Estimates from a network trained on simulations for materials that may not exist:

Compound & Space group & Method & Hole mass [m_e] \\
\hline
Mg14NiZnO16 & Pmmm & ML-r²SCAN+U & 2.77 \\